Machine-learning estimates, not calculations

formula  space group  system  functional  remark  (2-/4-) level relative to the valence band maximum [eV]
hafnium(IV) oxide  Pca21, no. 29  complex formed by the Cu interstitial and La at the Hf position (Cu_i–La_Hf)  surrogate DFT-HSE06  shallow levels aren't counted  5.98